In place of calculations or measurements, all entries below give a machine-learned model's estimate of what the named method would yield. Some random noise has been added.

The segregation energy (final minus initial energy as the dopant leaves the semiconductor interior for the best interface site) obtained with ML-predicted r2SCAN for an interface between YSb and Ge(001) containing interstitial O (remark: an idealized interface) is -2.2 eV.
Density functional theory with ML-predicted r2SCAN puts the segregation energy for one S atom in place of a host Si atom at the junction of Nb3Pt and Si(110) (remark: an idealized interface) at about -2.6 eV.
For a system consisting of a single N atom replacing Ge at the Ge(001) face beneath a layer of V (bcc) (remark: an idealized interface), the ML-predicted r2SCAN best-site segregation energy is about -4.10 eV.
ML-predicted r2SCAN dopant segregation energy (best interface site relative to the semiconductor interior, negative if the interface is preferred) for the Hf_i defect at the buried interface of amorphous La2O3-covered Si(001) (remark: an idealized interface; a learned potential made the glass): -1.4 eV.
For the segregation energy per dopant atom for an interstitial Fe atom at the plane of contact between MoN (rock salt) and Si(110) (remark: an idealized interface), the ML-predicted r2SCAN value is -1.2 eV.
For B substituting for Ge at an interface site in the ZrSi/Ge(001) stack (remark: an idealized interface), the ML-predicted r2SCAN bulk-to-interface segregation energy is -0.90 eV.
As for In on a host lattice site at the plane of contact between CuAl2 and Ge(110) (remark: an idealized interface), the segregation energy per atom (most stable interface position minus a position inside the semiconductor) with ML-predicted r2SCAN comes out at -0.6 eV.
Our ML-predicted r2SCAN estimate of the dopant segregation energy (best interface site relative to the semiconductor interior, negative if the interface is preferred) for an interface between RuZn3 and Si(001) containing a single Mn interstitial (remark: an idealized interface) is -2.4 eV.
For the dopant segregation energy of interstitial Ta at the plane of contact between Re and Si(110) (remark: an idealized interface), ML-predicted r2SCAN yields -2.96 eV.
Density functional theory with ML-predicted r2SCAN puts the segregation energy (best interface site versus semiconductor bulk, negative values favour pile-up) for the Hf_i defect at the plane of contact between Cd and Si(110) (remark: an idealized interface) at about -2.1 eV.
Here the bulk-to-interface segregation energy for Zn at a site normally held by Si where EuSi2 meets Si(110) (remark: an idealized interface) is given by ML-predicted r2SCAN as about -1.84 eV.
This section concerns Be substituting for Ge at the boundary between Ge(001) and a film of Ca5Ge3 (remark: an idealized interface), whose segregation energy (final minus initial energy as the dopant leaves the semiconductor interior for the best interface site) in ML-predicted r2SCAN is about -1.0 eV.
The ML-predicted r2SCAN number for the interface segregation energy of Y5Ge3 (Mn5Si3 type) on Si(111) with Cu at an interstitial site at the interface (remark: an idealized interface) is -1.9 eV.
If ML-predicted r2SCAN is used for the Pt interstitial at the interface of Pd2Si on Ge(111) (remark: an idealized interface), the resulting energy of segregation (dopant at the optimal interface site minus dopant in the semiconductor) is -2.3 eV.
Note that the ML-predicted r2SCAN energy of segregation (dopant at the optimal interface site minus dopant in the semiconductor) for S substituting for Ge at the interface that Ge(001) forms with Pt2Ge (remark: an idealized interface) is -2.2 eV.
Using ML-predicted r2SCAN, we find that the dopant segregation energy (best interface site relative to the semiconductor interior, negative if the interface is preferred) for Fe at an interstitial site at the plane of contact between PtGa2 and SiGe(110) (remark: an idealized interface) is -2.1 eV.
